Machine-learning estimates, not calculations

[ML-r2SCAN+rVV10] film of Al(110) (Fm-3m) on FeP2(010) (Pnnm) (remark: this method failed a lab check: work of separation): work of separation = 1.92 J/m²
[ML-r2SCAN+rVV10] Pm-3m VIr3(100) on Fd-3m ScNi2(100): work of separation = 4.71 J/m²
[ML-r2SCAN+rVV10] film of HoTe(100) (Fm-3m) on BaAg5(0001) (P6/mmm): work of separation = 1.26 J/m²
[ML-r2SCAN+rVV10] Im-3m Fe(110) on Cmcm Pd3S(111): work of separation = 3.35 J/m²
[ML-r2SCAN+rVV10] film of Pd7Se4(110) (P21212) on Ca4Sb2O(001) (I4/mmm) (remark: this method failed a lab check: work of separation): work of separation = 1.57 J/m²
[ML-r2SCAN+rVV10] R-3m Ti8C5(01-12) on Im-3m Fe(110): work of separation = 3.75 J/m²
[ML-r2SCAN+rVV10] Fm-3m Cs2GeF6(110) on F-43m BeS(110): work of separation = 0.33 J/m²
[ML-r2SCAN+rVV10] film of Sr2NI(0001) (R-3m) on TbVO4(100) (I41/amd): work of separation = 0.25 J/m²
[ML-r2SCAN+rVV10] film of In(110) (I4/mmm) on MoSe2(0001) (P63/mmc) (remark: this method failed a lab check: work of separation): work of separation = 0.41 J/m²
[ML-r2SCAN+rVV10] P4/mmm BaNb7O9(001) on Pnma Sr2Si(001) (remark: this method failed a lab check: work of separation): work of separation = 1.81 J/m²
[ML-r2SCAN+rVV10] film of ScAl3(110) (Pm-3m) on Ba2ZrO4(001) (I4/mmm) (remark: this method failed a lab check: work of separation): work of separation = 1.03 J/m²
[ML-r2SCAN+rVV10] P63mc Ru7B3(0001) on I41/a SrMoO4(001) (remark: this method failed a lab check: work of separation): work of separation = 1.41 J/m²
[ML-r2SCAN+rVV10] film of Ni3Si(100) (Pm-3m) on Pd(110) (Fm-3m): work of separation = 4.18 J/m²
[ML-r2SCAN+rVV10] film of SrHg(111) (Pm-3m) on La2Pd2O5(110) (P42/m) (remark: this method failed a lab check: work of separation): work of separation = 1.8 J/m²
[ML-r2SCAN+rVV10] I4/mmm NbGa3(001) on Fd-3m HfW2(111): work of separation = 4.86 J/m²
[ML-r2SCAN+rVV10] film of HfSi2(010) (Cmcm) on YGe3(021) (Cmcm): work of separation = 2.51 J/m²
[ML-r2SCAN+rVV10] film of PdAs2(110) (Pa-3) on SrHfO3(001) (Pnma) (remark: this method failed a lab check: work of separation): work of separation = 1.16 J/m²
[ML-r2SCAN+rVV10] film of ZrN(100) (Fm-3m) on LiGa(100) (Fd-3m): work of separation = 1.48 J/m²
[ML-r2SCAN+rVV10] film of Cd(0001) (P63/mmc) on Mg2SiO4(100) (Pnma) (remark: this method failed a lab check: work of separation): work of separation = 0.63 J/m²
[ML-r2SCAN+rVV10] F-43m TiNiSn(110) on P42/mnm RuIn3(001): work of separation = 2.28 J/m²
[ML-r2SCAN+rVV10] film of HfSi(001) (Pnma) on Ti2N(111) (P42/mnm): work of separation = 3.17 J/m²
[ML-r2SCAN+rVV10] Pnma Nb2C(201) on Im-3m W(110): work of separation = 4.6 J/m²
[ML-r2SCAN+rVV10] film of V(100) (Im-3m) on SrSn(111) (Cmcm): work of separation = 2.04 J/m²
[ML-r2SCAN+rVV10] film of MoC(10-10) (P-6m2) on Li2Se(111) (Fm-3m) (remark: this method failed a lab check: work of separation): work of separation = 0.64 J/m²
[ML-r2SCAN+rVV10] P63/mmc Sm(0001) on Fd-3m Ti2C(100): work of separation = 2.52 J/m²
[ML-r2SCAN+rVV10] film of Co2FeAl(110) (Fm-3m) on Tl2PtCl6(110) (Fm-3m) (remark: this method failed a lab check: work of separation): work of separation = 1.28 J/m²
[ML-r2SCAN+rVV10] film of InSe(0001) (P63/mmc) on CaAl4O7(110) (C2/c): work of separation = 0.44 J/m²
[ML-r2SCAN+rVV10] film of Sc5Si3(0001) (P63/mcm) on Al(110) (Fm-3m): work of separation = 2.69 J/m²
[ML-r2SCAN+rVV10] TiAl(101)/tugarinovite-structured MoO2(−101) interface (remark: this method has passed no lab check, and failed one on pairs that react): work of separation = 3.23 J/m²
[ML-r2SCAN+rVV10] Tl(0001)/Ta-terminated ε-Fe2N-structured Ta2N(0001) interface (remark: this method has passed no lab check, and failed one on pairs that react): work of separation = 2.33 J/m²
[ML-r2SCAN+rVV10] film of Nb2C(100) (Pnma) on CdP2(100) (Pna21) (remark: this method failed a lab check: work of separation): work of separation = 2.27 J/m²
[ML-r2SCAN+rVV10] film of LaLuO3(001) (Pnma) on BaI2(101) (Pnma): work of separation = 0.65 J/m²